Rough figures, taken from calculations and perturbed at random.

Checked the approximate HSE06 binding energy (positive if they attract) (Fermi level at the conduction band's bottom) for a Na–Al defect pair (Na(i)–Al(Si)) in c-Si and got 0.32 eV.
In this work, the binding energy (positive if they attract) (Fermi level at mid-gap) for F on C's site next to Ti on Si's site in 4H-SiC (P63mc) at the approximate HSE06 level is 0.9 eV.
Method: approximate HSE06; property: partition energy (inside Si0.5Ge0.5 less inside Ge); structure: Bi in place of Ge or Si at the interface of Si0.5Ge0.5 on Ge(001) (1.55×10¹⁴ per cm²) (remark: the alloy is an ordered stand-in); value: about 0.0 eV.
For Al0.9375Ga0.0625N/Al0.25Ga0.75N on GaN(0001) (remark: this method failed a lab check: barrier for holes), the hole barrier from the first layer into the second expected from approximate HSE06 + spin-orbit coupling is -0.29 eV.
For reference, the approximate r2SCAN migration barrier (along [0 0 1]) for migration of the Pt interstitial in orthorhombic Si2N2O (Cmc2_1, No. 36, charge state 0) is about 0.55 eV.
Within approximate HSE06, the segregation energy (from the interior of In0.5Al0.5As) for Ga incorporated on Al or In sites at the In0.5Al0.5As/InP(001) heterojunction interface (1.43×10¹⁴ per cm²) comes to about -0.09 eV.
